Estimates, from a fitted model

# ML-estimated band-gap energy [eV]; ML-estimated polycrystalline bulk modulus [GPa]; ML-estimated room-temperature thermal conductivity [W/mK]; ML-estimated formation enthalpy [eV/atom]; ML-estimated highest zone-center phonon frequency [cm⁻¹]
CsSn0.37Ge0.63Br3 is 2.13, 15.9, 0.421, -1.3, 185
InSb0.07P0.93 is 1.19, 67, 17.9, -0.33, 322
LiBi3Cl2S0.16O3.84 is 3.03, 51, 0.90, -1.5, 630
Li3SbS4 [P-421c, no. 114] is 2.77, 29.2, 2.92, -1.0, 441
Na2Tb3AgSe6 [C2/c, no. 15] is 2.03, 47.8, 1.01, -1.7, 199
Mn6Ga32S21 is 1.75, 56, 4.62, -0.69, 320
Si2.7Sn0.3N4 is 4.54, 212, 19.1, -1.1, 1084
K2RbCd6As5 is 0.56, 33.4, 1.24, -0.41, 195
Ag3PW3O13 is 3.06, 75, 1.07, -1.8, 1152
PrTaSe3.2O0.8 [C2/c, no. 15] is 1.08, 63, 1.08, -1.8, 507
Li0.4Zn0.5Ge1.6Ga0.5N3 [Cmc21] is 3.35, 155, 11.1, -0.48, 846
Cs3Cu4F11 is 3.30, 29.6, 1.32, -2.3, 543
NiC1.98Sn0.02S2N2 is 2.46, 21.0, 5.1, 0.13, 2300
Y0.8Ho0.2CuTe2 is 0.75, 45.7, 1.09, -1.0, 191
NaInSnS3.92O0.08 is 2.49, 25.1, 1.29, -0.8, 412
VSb(PO4)2 is 2.38, 43.5, 2.56, -2.3, 1188